Estimates, from a fitted model

For each compound: ML-estimated energy gap [electronvolts]; ML-estimated static permittivity
Li2Cu0.4775Cd0.4775Fe0.03O2, 2.20 10.7
Cs₂Pd₀.₅₃Pt₀.₄₇As₂, 0.86 11.4
Cu₂CdGeS₁.₈Se₂.₂, 1.65 11.2
Ba₅B₃O₈.₉₄S₀.₀₆F, 5.26 11.5
SbAg₃S₄, 1.47 10.0
La₂Ga₄Ni₂PtS₁₃, 1.39 15.0
SrGa2SnSe6 (R3), 2.04 13.5
KSrTbAl₂S₆, 3.44 11.7
CdAg₂SnTe₄, 0.70 12.0
Hf2N2O, 2.90 19.6
Fe₂Se₃O₈, 2.74 9.5
Nd₂HfO₅, 4.81 16.9
Tb(AgO)3, 2.07 12.9
CsMg₀.₀₉S₁.₉₁O₆, 7.19 5.7
SrTa4Fe10O22, 1.71 22.8
Mn₂TiO₆, 1.27 33.9
Sc0.78Te3Sb1.22, 0.42 73
Ba3Pb2O5F4 (I4/mmm), 2.64 18.0
NaMn2Zn3O6, 2.57 11.6
Cs2HgTe2, 2.46 8.0
Mg₀.₂₅Ga₁.₇₅O₃ (C2/m, #12), 5.09 10.6
Nd₁.₈₃Ce₀.₁₇CoO₄, 2.79 25.1
ZnW₀.₅Te₀.₅MoO₆, 3.33 13.8
Ca₂Si₀.₉₅Ge₀.₀₅, 1.34 24.3
AgTa(VO₄)₂, 2.14 22.2
beryllium phosphide, 1.56 11.1
Rb₀.₁₄K₀.₈₆AsSe₂, 1.84 11.9
Ga3Si6N11, 4.76 8.8
NdTeCl, 1.68 16.6
EuAsAuSe₄, 1.22 17.3
TiSeO, 0.51 36.5
Zn₂NBr₀.₉H₀.₁ (Pna2₁, #33), 3.16 8.8